Surrogate-model predictions

[estimated r²SCAN+rVV10] P63mc InN(0001)B on top of R3m InSe(0001): ideal work of separation = 0.37 J/m²
[estimated r²SCAN+rVV10] Ibam V6Si5(010) on top of P4/mbm RbAlF4(111) (remark: this method failed a lab check: work of separation): ideal work of separation = 0.79 J/m²
[estimated r²SCAN+rVV10] P-3m1 CaI2(0001) on top of Pmn21 Cu2HgSiSe4(010): ideal work of separation = 0.2 J/m²
[estimated r²SCAN+rVV10] I4/mcm KN3(112) on top of Pnma Cs2S(001): ideal work of separation = 0.38 J/m²